Estimates for ideal, clean interfaces

1. Ni(001) on W2C(101) (ζ-Fe2N structure): estimated r2SCAN+rVV10 (remark: this method has passed no lab check, and failed one on pairs that react) work of separation 4.52 J/m²